Formula & Symmetry & Method & Bulk modulus B [GPa] \\
\hline
Rb3Ba3Mg8H25 & Pm & ML-r²SCAN & 35.1 \\
Sr4Ca12Mg15Zn3Pd20 & Immm & ML-r²SCAN & 54 \\